Rough figures, taken from calculations and perturbed at random

approximate HSE06 predicts that Mg on Hf's site next to Y on Hf's site in monoclinic HfO2 (remark: the host may rearrange around Mg_Hf–Y_Hf(+2); the host may rearrange around Mg_Hf–Y_Hf(+1)) has a transition level for +2/+1 relative to the VBM of 0.54 eV. approximate HSE06 gives C in place of one Si atom paired with a vacancy on the Si site in 4H-SiC (remark: C_Si–v_Si can rearrange into a lower defect; v_Si can rearrange into a lower defect) a pair binding energy for a Fermi level at mid-gap of 0.63 eV.